Learned estimates of DFT results for materials that may not exist:

At the ML-r2SCAN level, the (20-21) hexagonal In surface (P63/mmc, #194) shows a work function of 3.9 eV.
At the ML-r2SCAN level, ZrTi3 (P63/mmc) shows an intrinsic resistivity at 300 K of 53 μΩ cm.